Estimates for ideal, clean interfaces

Within estimated r2SCAN+rVV10, cuprous oxide (110) (Pn3̄m) deposited on boron subarsenide (101̄1) (R3̄m) is found to have an interface separation energy of 1.8 J/m².
Ta₂Se₃(101̄) (P2₁/m) deposited on scandium digermanide (021) (Cmcm) was studied in estimated r2SCAN+rVV10, where its interface separation energy equals 0.6 J/m².
I4/m Ta4N5(100) on P63/mmc ScTe(10-10) was studied in estimated r2SCAN+rVV10, where its interface separation energy equals 1.6 J/m².
Ta₃B₂(111) (P4/mbm) deposited on nickel(II) sulfide (022̄1) (R3m) was studied in estimated r2SCAN+rVV10, where its interface separation energy equals 3.8 J/m².